Machine-learning estimates for known or invented materials (not calculations):

Formula; Functional; Remark; Result
amorphous Ba2Ga2O5/Si stack; ML-r2SCAN with hybrid band edges; "a learned potential made the glass; this method failed a lab check"; conduction band discontinuity (Ba2Ga2O5 relative to Si) 0.84 eV
amorphous Lu2Si2O7/Si stack; ML-r2SCAN with hybrid band edges; "a learned potential made the glass; this method failed a lab check"; conduction band discontinuity (Lu2Si2O7 relative to Si) 2.11 eV
amorphous SixSn1−xO2 (x = 0.6)/WS2 monolayer stack; ML-r2SCAN with hybrid band edges; "a learned potential made the glass; this method failed a lab check"; conduction band discontinuity (Si0.6Sn0.4O2 relative to WS2) 0.00 eV
amorphous CuO0.73N0.18/4H-SiC stack; ML-r2SCAN with hybrid band edges; "a learned potential made the glass; this method failed a lab check"; conduction band discontinuity (Cu1O0.73N0.18 relative to 4H-SiC) -0.42 eV
amorphous TixSi1−xO2 (x = 0.9)/3C-SiC stack; ML-r2SCAN with hybrid band edges; "a learned potential made the glass; this method failed a lab check"; conduction band discontinuity (Ti0.9Si0.1O2 relative to 3C-SiC) 0.89 eV
amorphous Si1O1.22N0.52 on monolayer WSe2; ML-r2SCAN with hybrid band edges; "a learned potential made the glass; this method failed a lab check"; conduction band discontinuity (Si1O1.22N0.52 relative to WSe2) 1.93 eV
amorphous Si0.7Ta0.3O2.15/WS2 monolayer stack; ML-r2SCAN with hybrid band edges; "a learned potential made the glass; this method failed a lab check"; conduction band discontinuity (Si0.7Ta0.3O2.15 relative to WS2) 1.43 eV
amorphous Tm0.6Ta0.4O1.9/Si stack; ML-r2SCAN with hybrid band edges; "a learned potential made the glass; this method failed a lab check; 4f levels left out"; conduction band discontinuity (Tm0.6Ta0.4O1.9 relative to Si) 1.29 eV
amorphous Ta0.6La0.4O2.1 on monolayer WS2; ML-r2SCAN with hybrid band edges; "a learned potential made the glass; this method failed a lab check"; conduction band discontinuity (Ta0.6La0.4O2.1 relative to WS2) 1.88 eV
amorphous Si0.6Al0.4O0.72Sn0.72/GaN stack; ML-r2SCAN with hybrid band edges; "a learned potential made the glass; this method failed a lab check"; conduction band discontinuity (Si0.6Al0.4O0.72Sn0.72 relative to GaN) 0.92 eV
amorphous Zr0.7Y0.3O1.85/MoSe2 monolayer stack; ML-r2SCAN with hybrid band edges; "a learned potential made the glass; this method failed a lab check"; conduction band discontinuity (Zr0.7Y0.3O1.85 relative to MoSe2) 2.03 eV
amorphous Y0.9Sr0.1O1.45/GaN stack; ML-r2SCAN with hybrid band edges; "a learned potential made the glass; this method failed a lab check"; conduction band discontinuity (Y0.9Sr0.1O1.45 relative to GaN) 1.42 eV
amorphous Pr0.7Tm0.3O1.5/4H-SiC stack; ML-r2SCAN with hybrid band edges; "a learned potential made the glass; this method failed a lab check; 4f levels left out"; conduction band discontinuity (Pr0.7Tm0.3O1.5 relative to 4H-SiC) -0.15 eV
amorphous La0.6Ga0.4O1.5 on monolayer WSe2; ML-r2SCAN with hybrid band edges; "a learned potential made the glass; this method failed a lab check"; conduction band discontinuity (La0.6Ga0.4O1.5 relative to WSe2) 2.28 eV
amorphous Ge0.8Ga0.2O1.9 on InP; ML-r2SCAN with hybrid band edges; "a learned potential made the glass; this method failed a lab check"; conduction band discontinuity (Ge0.8Ga0.2O1.9 relative to InP) 1.32 eV
amorphous Ti0.9Al0.1O1.67N0.19 on Ge; ML-r2SCAN with hybrid band edges; "a learned potential made the glass; this method failed a lab check"; conduction band discontinuity (Ti0.9Al0.1O1.67N0.19 relative to Ge) 0.99 eV
amorphous Mg0.7Al0.3O0.84N0.21 on monolayer WS2; ML-r2SCAN with hybrid band edges; "a learned potential made the glass; this method failed a lab check"; conduction band discontinuity (Mg0.7Al0.3O0.84N0.21 relative to WS2) 2.23 eV
amorphous Be0.6Zr0.4O1.4/InSb stack; ML-r2SCAN with hybrid band edges; "a learned potential made the glass; this method failed a lab check"; conduction band discontinuity (Be0.6Zr0.4O1.4 relative to InSb) 3.34 eV
amorphous B0.7Ga0.3O1.29N0.14/MoS2 monolayer stack; ML-r2SCAN with hybrid band edges; "a learned potential made the glass; this method failed a lab check"; conduction band discontinuity (B0.7Ga0.3O1.29N0.14 relative to MoS2) 2.06 eV
amorphous Mg2B2O5/WSe2 monolayer stack; ML-r2SCAN with hybrid band edges; "a learned potential made the glass; this method failed a lab check"; conduction band discontinuity (Mg2B2O5 relative to WSe2) 2.57 eV
amorphous Si0.5Nb0.5O1.93N0.21/Si stack; ML-r2SCAN with hybrid band edges; "a learned potential made the glass; this method failed a lab check"; conduction band discontinuity (Si0.5Nb0.5O1.93N0.21 relative to Si) 0.54 eV
amorphous Ta0.7Sm0.3O2.2/GaN stack; ML-r2SCAN with hybrid band edges; "a learned potential made the glass; this method failed a lab check; 4f levels left out"; conduction band discontinuity (Ta0.7Sm0.3O2.2 relative to GaN) 1.53 eV
amorphous Ti0.9Nb0.1O2.05 on GaN; ML-r2SCAN with hybrid band edges; "a learned potential made the glass; this method failed a lab check"; conduction band discontinuity (Ti0.9Nb0.1O2.05 relative to GaN) 0.62 eV
amorphous Hf0.6Al0.4O1.1N0.47/SiGe3 stack; ML-r2SCAN with hybrid band edges; "a learned potential made the glass; this method failed a lab check"; conduction band discontinuity (Hf0.6Al0.4O1.1N0.47 relative to SiGe3) 1.82 eV
amorphous Ta0.9Sr0.1O2.35/InGaAs2 stack; ML-r2SCAN with hybrid band edges; "a learned potential made the glass; this method failed a lab check"; conduction band discontinuity (Ta0.9Sr0.1O2.35 relative to InGaAs2) 2.13 eV
amorphous Nb0.7Ti0.3O2.35 on 4H-SiC; ML-r2SCAN with hybrid band edges; "a learned potential made the glass; this method failed a lab check"; conduction band discontinuity (Nb0.7Ti0.3O2.35 relative to 4H-SiC) -0.22 eV
amorphous LaScO3/InGaP2 stack; ML-r2SCAN with hybrid band edges; "a learned potential made the glass; this method failed a lab check"; conduction band discontinuity (LaScO3 relative to InGaP2) 1.90 eV
amorphous Y0.7Ga0.3O1.5/InAs stack; ML-r2SCAN with hybrid band edges; "a learned potential made the glass; this method failed a lab check"; conduction band discontinuity (Y0.7Ga0.3O1.5 relative to InAs) 2.82 eV
amorphous Hf0.7Sr0.3O1.7/GaN stack; ML-r2SCAN with hybrid band edges; "a learned potential made the glass; this method failed a lab check"; conduction band discontinuity (Hf0.7Sr0.3O1.7 relative to GaN) 1.97 eV
amorphous Zr0.8Ga0.2O1.63P0.18 on 4H-SiC; ML-r2SCAN with hybrid band edges; "a learned potential made the glass; this method failed a lab check"; conduction band discontinuity (Zr0.8Ga0.2O1.63P0.18 relative to 4H-SiC) 0.56 eV
amorphous TiO2/MoSe2 monolayer stack; ML-r2SCAN with hybrid band edges; "a learned potential made the glass; this method failed a lab check"; conduction band discontinuity (TiO2 relative to MoSe2) -0.04 eV
amorphous Si0.7La0.3O1.85 on monolayer MoS2; ML-r2SCAN with hybrid band edges; "a learned potential made the glass; this method failed a lab check"; conduction band discontinuity (Si0.7La0.3O1.85 relative to MoS2) 3.09 eV